Task: estimate the ML-r2SCAN result for In<sub>5</sub>FeRh<sub>4</sub> in P4/mmm, #123.
Answer: modulus of elasticity in shear 63 GPa

Task: estimate the ML-r2SCAN result for CaAl<sub>2</sub>/Si(100).
Answer: interface energy 0.61 J/m2

Q: What does ML-HSE06 give for silicon replacing boron in Na<sub>2</sub>KBS<sub>3</sub> in Pmmn, #59 (remark: further charges may be stable)?
A: The ε(-1/0) − E<sub>v</sub> is 2.37 eV.

Task: estimate the ML-r2SCAN+U result for In/Ti site exchange in TiInF<sub>6</sub> in Ama2, #40 (charge: 0).
Answer: formation energy of a pair of neighbouring anti-site defects 0.76 eV